# Surrogate-model predictions for known or invented materials (not first-principles results)

ML-r²SCAN run on LaMgZn (C2/m) finished: absorption of a small sphere in water (700 to 1350 nm) = 4.7 μm²/μm³
ML-r²SCAN run on Ba2PtAg4Ga3 (P-4m2) finished: absorption of a small sphere in water (700 to 1350 nm) = 5.3 μm²/μm³